A fitted model's guesses for known or invented materials (not simulated directly):

* crystalline WVN2 on a-ZrO2: ML-r2SCAN meta-GGA (remark: a learned potential made the glass; this method failed a lab check) WF_eff 3.75 eV
* crystalline MoHf on a-HfO2: ML-r2SCAN meta-GGA (remark: a learned potential made the glass; this method failed a lab check) WF_eff 3.66 eV
* crystalline Ir3Pt on a-Al2O3: ML-r2SCAN meta-GGA (remark: a learned potential made the glass; this method failed a lab check) WF_eff 5.47 eV
* V3Ru on a-HfO2, with 2 O/nm² at the interface: ML-r2SCAN meta-GGA (remark: a learned potential made the glass; this method failed a lab check) WF_eff 3.96 eV